Surrogate-model predictions

ML-HSE06 run on polar orthorhombic HfO2, nearest-neighbour configuration of the As_Hf substitutional defect and Zr occupying one Hf site finished: complex binding energy with E_F at the conduction band's bottom = -0.26 eV
surrogate HSE06 run on wurtzite GaN (space group P63mc), B_Ga substitution next to titanium on the gallium site finished: E_B (neutral) = 0.15 eV